Surrogate-model predictions

- Ni(001) on MgTiO3(0001) (ilmenite structure): estimated r2SCAN+rVV10 (remark: this method failed a lab check: a work of adhesion's change between two substrates) separation work 0.98 J m-2
- TaTe4 (110) on a Cu (100) substrate: estimated r2SCAN+rVV10 ideal work of separation (W_sep) 1.39 J m-2
- Hf2Si (001) on a SrS (100) substrate: estimated r2SCAN+rVV10 (remark: this method failed a lab check: work of separation) ideal work of separation (W_sep) 1.06 J m-2
- Ti2InN (0001) on a Hf5Si3 (10-11) substrate: estimated r2SCAN+rVV10 ideal work of separation (W_sep) 3.81 J m-2
- Hf5Ge3 (10-10) on a HfGeTe4 (010) substrate: estimated r2SCAN+rVV10 (remark: this method failed a lab check: work of separation) ideal work of separation (W_sep) 1.76 J m-2
- LaCuO3 (10-14) on a MgAu (110) substrate: estimated r2SCAN+rVV10 ideal work of separation (W_sep) 2.67 J m-2
- Rh (110) on a Cu3Au (110) substrate: estimated r2SCAN+rVV10 ideal work of separation (W_sep) 4.87 J m-2
- ZrSiSe (001) on a GaSb (110) substrate: estimated r2SCAN+rVV10 (remark: this method failed a lab check: work of separation) ideal work of separation (W_sep) 0.24 J m-2
- I4/mcm Ta5Si3(110) on I4/mcm Nb5Si3(110): estimated r2SCAN+rVV10 ideal work of separation (W_sep) 6.03 J m-2
- Zr (10-10) on a cubic ZnS (100) substrate: estimated r2SCAN+rVV10 (remark: this method failed a lab check: work of separation) ideal work of separation (W_sep) 2.81 J m-2
- BaWO4 (101) with a Rh (001) overlayer: estimated r2SCAN+rVV10 (remark: this method failed a lab check: a work of adhesion's change between two substrates) separation work 0.86 J m-2
- RhSi (111) on a RbLaO2 (0001) substrate: estimated r2SCAN+rVV10 (remark: this method failed a lab check: work of separation) ideal work of separation (W_sep) 0.61 J m-2